ML-r2SCAN+rVV10 with HSE06 band edges gives the hexagonal gallium nitride (11-20)/antimony trisulfide (100) interface, coincidence cell 2 a band offset VBM(GaN) − VBM(Sb2S3) of -0.72 eV.
ML-HSE06 gives an aluminum-on-hafnium substitution in monoclinic HfBe2O4 (No. 12) (remark: further charges may be stable) an acceptor ionization energy (-/0) of 0.81 eV.